Surrogate-model predictions

{"compound": "LaGa₂ (10-12) [P6/mmm] on Mg₃NF₃ (100) [Pm-3m]", "method": "ML-estimated r²SCAN+rVV10", "remark": "this method failed a lab check: work of separation", "work per unit area to separate the interface into two free surfaces [J/m2]": 1.1}
{"compound": "Pnma LaScO3(100) on F-43m TiCoSb(110)", "method": "ML-estimated r²SCAN+rVV10", "work per unit area to separate the interface into two free surfaces [J/m2]": 2.3}
{"compound": "P63/mmc Hf(0001) on Fm-3m LuS(100)", "method": "ML-estimated r²SCAN+rVV10", "work per unit area to separate the interface into two free surfaces [J/m2]": 2.2}
{"compound": "BeS (100) [F-43m] on Na₂PtO₂ (010) [Immm]", "method": "ML-estimated r²SCAN+rVV10", "work per unit area to separate the interface into two free surfaces [J/m2]": 1.5}
{"compound": "P-3m1 Ti2O(01-11) on R3c BiAlO3(11-20)", "method": "ML-estimated r²SCAN+rVV10", "remark": "this method failed a lab check: work of separation", "work per unit area to separate the interface into two free surfaces [J/m2]": 3.6}
{"compound": "Rb₂O (111) [Fm-3m] on AlInP₂ (001) [P-4m2] [zincblende (100)]", "method": "ML-estimated r²SCAN+rVV10", "work per unit area to separate the interface into two free surfaces [J/m2]": 0.9}
{"compound": "Ba₃Nb₂O₈ (01-12) [R-3m] on BiOCl (001) [P4/nmm]", "method": "ML-estimated r²SCAN+rVV10", "work per unit area to separate the interface into two free surfaces [J/m2]": 0.3}
{"compound": "MnIr (110) [P4/mmm] on PdGe (111) [Pnma]", "method": "ML-estimated r²SCAN+rVV10", "work per unit area to separate the interface into two free surfaces [J/m2]": 3.4}
{"compound": "MnS (100) [Fm-3m] on Ca₂Ta₂O₇ (100) [Fd-3m]", "method": "ML-estimated r²SCAN+rVV10", "work per unit area to separate the interface into two free surfaces [J/m2]": 0.9}
{"compound": "Fd-3m ZnGa2O4(111) on P63/mmc MoTe2(0001)", "method": "ML-estimated r²SCAN+rVV10", "work per unit area to separate the interface into two free surfaces [J/m2]": 0.6}
{"compound": "Pm-3m YbHg(110) on P63/mmc Ti(10-11)", "method": "ML-estimated r²SCAN+rVV10", "work per unit area to separate the interface into two free surfaces [J/m2]": 2.6}
{"compound": "R-3m PdCoO2(01-15) on P63/mmc Cr2AlC(0001)", "method": "ML-estimated r²SCAN+rVV10", "work per unit area to separate the interface into two free surfaces [J/m2]": 3.9}
{"compound": "Ni (111) [Fm-3m] on Mo₂N (101) [I4₁/amd]", "method": "ML-estimated r²SCAN+rVV10", "work per unit area to separate the interface into two free surfaces [J/m2]": 4.5}
{"compound": "R-3m NaTmS2(10-14) on Pnnm InS(100)", "method": "ML-estimated r²SCAN+rVV10", "work per unit area to separate the interface into two free surfaces [J/m2]": 0.4}
{"compound": "CoAl (110)/bismite-type Bi₂O₃ (−101) stack", "method": "ML-estimated r²SCAN+rVV10", "remark": "this method failed a lab check: a work of adhesion's change between two substrates", "reversible work per unit area to separate the interface into two free surfaces [J/m2]": 1.5}
{"compound": "CaTi₂O₄ (010) [Cmcm] on Cu₂CdSiS₄ (110) [Pmn2₁]", "method": "ML-estimated r²SCAN+rVV10", "remark": "this method failed a lab check: work of separation", "work per unit area to separate the interface into two free surfaces [J/m2]": 1.4}
{"compound": "TiIr₃ (100) [Pm-3m] on B₆O (10-11) [R-3m]", "method": "ML-estimated r²SCAN+rVV10", "remark": "this method failed a lab check: work of separation", "work per unit area to separate the interface into two free surfaces [J/m2]": 4.1}
{"compound": "YH₂ (110) [Fm-3m] on Cu₂O (110) [Pn-3m]", "method": "ML-estimated r²SCAN+rVV10", "remark": "this method failed a lab check: work of separation", "work per unit area to separate the interface into two free surfaces [J/m2]": 2.8}
{"compound": "YPt₂ (100) [Fd-3m] on SrN₂O₆ (100) [Pa-3]", "method": "ML-estimated r²SCAN+rVV10", "remark": "this method failed a lab check: work of separation", "work per unit area to separate the interface into two free surfaces [J/m2]": 1}
{"compound": "Co₂Si (101) [Pnma] on AgAlSe₂ (110) [I-42d]", "method": "ML-estimated r²SCAN+rVV10", "remark": "this method failed a lab check: work of separation", "work per unit area to separate the interface into two free surfaces [J/m2]": 2}
{"compound": "Nb₃Ge (111) [Pm-3n] on Sr (10-10) [P6₃/mmc]", "method": "ML-estimated r²SCAN+rVV10", "work per unit area to separate the interface into two free surfaces [J/m2]": 1.9}
{"compound": "YIr₂ (110) [Fd-3m] on LaRhO₃ (100) [Pnma]", "method": "ML-estimated r²SCAN+rVV10", "remark": "this method failed a lab check: work of separation", "work per unit area to separate the interface into two free surfaces [J/m2]": 3.4}
{"compound": "BaO (100) [Fm-3m] on CaMgC₂O₆ (21-34) [R-3]", "method": "ML-estimated r²SCAN+rVV10", "work per unit area to separate the interface into two free surfaces [J/m2]": 0.4}
{"compound": "Ba₃GeO (010) [Pnma] on KF (100) [Fm-3m]", "method": "ML-estimated r²SCAN+rVV10", "work per unit area to separate the interface into two free surfaces [J/m2]": 0.4}
{"compound": "HfRu (100) [Pm-3m] on Sc₂O₃ (100) [Ia-3]", "method": "ML-estimated r²SCAN+rVV10", "remark": "this method failed a lab check: work of separation", "work per unit area to separate the interface into two free surfaces [J/m2]": 1.9}
{"compound": "TaB₂ (0001) [P6/mmm] on LaGa₂ (0001) [P6/mmm]", "method": "ML-estimated r²SCAN+rVV10", "work per unit area to separate the interface into two free surfaces [J/m2]": 3.9}
{"compound": "HfSi₂ (010) [Cmcm] on V (100) [Im-3m]", "method": "ML-estimated r²SCAN+rVV10", "work per unit area to separate the interface into two free surfaces [J/m2]": 4.7}
{"compound": "CuTe (001) [Pmmn] on Er₂O₂Se (0001) [P-3m1]", "method": "ML-estimated r²SCAN+rVV10", "remark": "this method failed a lab check: work of separation", "work per unit area to separate the interface into two free surfaces [J/m2]": 0.3}
{"compound": "LaTe (100) [Fm-3m] on PbSe (110) [Fm-3m]", "method": "ML-estimated r²SCAN+rVV10", "remark": "this method failed a lab check: work of separation", "work per unit area to separate the interface into two free surfaces [J/m2]": 0.9}
{"compound": "Sr (0001) [P6₃/mmc] on RuGa₂ (010) [Fddd]", "method": "ML-estimated r²SCAN+rVV10", "remark": "this method failed a lab check: work of separation", "work per unit area to separate the interface into two free surfaces [J/m2]": 2.2}
{"compound": "Cu₃Al (100) [Pmmn] on Tb (10-11) [P6₃/mmc]", "method": "ML-estimated r²SCAN+rVV10", "work per unit area to separate the interface into two free surfaces [J/m2]": 2.6}
{"compound": "CsBr (110) [Pm-3m] on Cu₂ZnGeSe₄ (101) [I-42m]", "method": "ML-estimated r²SCAN+rVV10", "work per unit area to separate the interface into two free surfaces [J/m2]": 0.3}